Task: estimate the ML-r2SCAN meta-GGA result for Na2BeO2 in I-42d, #122.
Answer: electron effective mass 0.48 m_e

Q: What does ML-r2SCAN+rVV10 give for a (010)-oriented surface of Sb2S3 in P21/c, #14?
A: The surface energy is 0.22 J m⁻².

Q: What does ML-r2SCAN meta-GGA give for CuTiTaO5 in Pnma, #62?
A: The ε(0) is 18.4.

Q: What does ML-r2SCAN+rVV10 with HSE06 band edges give for TiAl(101) bonded to WO3(010)?
A: The n-type SBH is -0.15 eV.

Task: estimate the ML-r2SCAN meta-GGA result for the (061) surface of MgTb3SiN5 in C2221.
Answer: surface energy 1.55 J m⁻²

Task: estimate the ML-HSE06+SOC result for the Al0.1875In0.8125As/In0.375Ga0.625As0.6875Sb0.3125 heterojunction, strained to In0.875Al0.125As (001) (remark: this method failed a lab check).
Answer: conduction band lineup (second layer measured from the first layer) 0.00 eV

Q: What does ML-r2SCAN meta-GGA give for a (10-12)-oriented surface of Gd2Si in P63/mmc, #194?
A: The surface energy is 1.05 J m⁻².

Q: What does an ML model of a dielectric-dependent hybrid+SOC give for the β-Al1.25In0.5Ga0.25O3/β-Al0.25In0.25Ga1.5O3 heterojunction, strained to β-Al0.25Ga1.75O3 (010) (remark: this method failed a lab check)?
A: The conduction band lineup (second layer measured from the first layer) is -0.39 eV.

Task: estimate the ML-r2SCAN+rVV10 result for MnGe2S6 in C2/m, #12.
Answer: electron effective mass 1.15 m_e

Q: What does ML-r2SCAN with hybrid band edges give for Ga2AsSb with an a-B0.7La0.3O1.5 overlayer (remark: a learned potential made the glass; this method failed a lab check)?
A: The conduction band lineup (insulator measured from the semiconductor) is 3.57 eV.

Task: estimate the ML-r2SCAN+rVV10 result for Li(110) bonded to WO3(001) (remark: this method failed a lab check).
Answer: reversible work per unit area to separate the interface into two free surfaces 2.82 J m⁻²

Q: What does ML-r2SCAN meta-GGA give for EuIrAgH6 in Cmc21, #36?
A: The ΔEf is -0.35 eV atom⁻¹.

Q: What does ML-r2SCAN meta-GGA give for Cs6TlInAs4 in P4/m, #83 (temperature: 300)?
A: The isotopically pure average lattice thermal conductivity at 300 K (r2SCAN, BTE) is 0.271 W/(m K).

Task: estimate the ML-DD-r2SCANH with spin-orbit coupling result for ScGeS3 in P21/c.
Answer: estimated VBM–CBM gap 2.77 eV

Task: estimate the ML-r2SCAN+rVV10 result for a neutral Sb monovacancy in BaPdZnSb2 in P4/nmm, #129 (under antimony-rich conditions).
Answer: ΔEf 1.24 eV

Task: estimate the ML-r2SCAN meta-GGA result for ZnSe(001) covered by Hf3Si2.
Answer: interface energy per unit area 0.30 J m⁻²